# Surrogate-model predictions for materials that may not exist (not first-principles results)

TlVO(SO4)2 (P2_12_12_1), Si dopant on a vanadium site (Si_V) by ML-DD-RSH-CAM (remark: further charges may be stable) => acceptor level (0/1-) above Ev 2.77 eV
As3InO6 (310) surface (Cmc2_1) by an ML model of the study of adsorption in HSE06+D4 (starting from r²SCAN's structures) => H2O adsorption energy (HSE06+D4) -0.88 eV
Fe3SnSb4I4O8 (Pc) by ML-r²SCAN+rVV10 => conduction-band effective mass 1.29 m_0
CoAl(110) on Zr-ended SrZrO3(101) (orthorhombic perovskite structure) by ML-r²SCAN+rVV10 with HSE06 band edges => electron injection barrier 2.04 eV
Cd2SbAs3 (C2), calculated at 300 K by ML-r²SCAN+rVV10 => isotopically pure κph 3.7 W m-1 K-1
Dy3Ni6Au2 (Im-3m) by ML-r2SCAN => intrinsic resistivity at 300 K 56 μΩ·cm
Ru(0001) on LiYF4(112) (scheelite structure) by ML-r²SCAN+rVV10 with HSE06 band edges => electron injection barrier 4.23 eV
ZnSnSb2 (I-42d), interstitial Sb by ML-HSE06 (remark: further charges may be stable) => donor level (1+/0) above Ev 0.27 eV
Rb2Pb4O7 (001) surface (P-1), from the bulk band edges by ML-r2SCAN => E_vac − E_VBM 5.17 eV
Al5C3N (P6_3/mmc), Zn dopant on a N site (Zn_N) by ML-DD-RSH-CAM (remark: further charges may be stable) => donor level (1+/0) above Ev 1.56 eV
Ba3AsPd2Pt (11-20) surface (R3m) by ML-r²SCAN+rVV10 => workfunction 2.59 eV
Sr2Cu4AgSb3 (100) surface (P-4m2) by ML-r2SCAN => workfunction 3.81 eV
NiAl(110) in contact with lithium metasilicate-structured Li2SiO3(100) by ML-r²SCAN+rVV10 with HSE06 band edges => electron injection barrier 3.24 eV
HgZn3Te4 (Pmn2_1), Pd interstitial (Pd_i), under the most favorable growth conditions for the defect by ML-r²SCAN+rVV10 with HSE06 band edges (remark: further charges may be stable) => formation energy for EF in the middle of the band gap 1.42 eV
Au5Sn on BAs(110) by ML-r2SCAN => energy per unit interface area 0.91 J/m²
CdFePa2O8 (110) surface (I-4) by ML-r²SCAN+U => E_vac − E_VBM 6.46 eV
amorphous SiO2–HfO2 dielectric stack incorporating a layer of Ba–Po–O with cation fractions of 75% Ba and 25% Po by ML-r2SCAN (remark: a learned potential made the glass; this method failed a lab check; the HfO2 is largely crystalline) => change in threshold voltage -1.342 V
BaLa2Te4 (Cmcm), (130) surface by ML-r2SCAN => E_vac − E_VBM 4.78 eV
amorphous B45Si42Ti13 oxide by ML-r²SCAN with HSE06's shift (remark: a learned potential made the glass; this method failed a lab check) => estimated Tauc gap 5.08 eV
AuCu on c-BN(110) by ML-r²SCAN with HSE06 band edges (remark: this method failed a lab check) => electron injection barrier 2.52 eV
LuP2O2N3 (P1) by ML-r2SCAN => estimated band gap Eg 4.27 eV
Na0.5K0.5NbO3/K0.5Ag0.5Ta0.25Nb0.75O3 heterojunction, coherently strained to (001)-oriented Ba0.5Pb0.5SnO3 by an ML model of a dielectric-dependent hybrid + SOC (remark: this method failed a lab check) => conduction band discontinuity ΔEc (positive if higher in K0.5Ag0.5Ta0.25Nb0.75O3) 0.05 eV
LiB3O5(100) on a MoO3(100) substrate by ML-r²SCAN+rVV10 (remark: this method failed a lab check) => work of separation 0.27 J/m²
amorphous ZrO2/crystalline Ti3V interface by ML-r2SCAN (remark: a learned potential made the glass; this method failed a lab check) => Φm,eff 3.59 eV
ZnO(0001) covered by MoB by ML-r2SCAN => energy per unit interface area 1.43 J/m²
Y2Zr2N3 (R-3m), paired Zr-on-N and N-on-Zr antisites, charge: 0 by ML-r2SCAN => swap energy ΔE_swap for two nearby atoms 7.81 eV
Ta11Au2C9 (R3m) by ML-r2SCAN => average linear thermal expansion coefficient at 300 K 6.0 10⁻⁶/K
CaGa2Ni (Cmcm) by ML-r2SCAN => estimated band gap Eg 0.00 eV
In2SiN3 (P-1) by ML-r²SCAN+rVV10 (remark: without LO-TO splitting) => highest optical phonon frequency at Γ 946 cm^-1
ScMnGe2 (100) surface (P-1) by ML-r2SCAN => workfunction 4.12 eV
PbTiO3/Ag0.5Na0.5SbO3 heterojunction, coherently strained to (001)-oriented KTaO3 by an ML model of a dielectric-dependent hybrid + SOC (remark: this method failed a lab check) => valence band discontinuity ΔEv (positive if higher in PbTiO3) 0.55 eV
SiGe(100) covered by La3Te4 by ML-r2SCAN => energy per unit interface area 0.71 J/m²